Neural-network predictions for real and hypothetical materials

[ML-DFT (r2SCAN)] hafnium metal [P6₃/mmc], dilute solid solution of vanadium: heat of solution from its element = 0.61 eV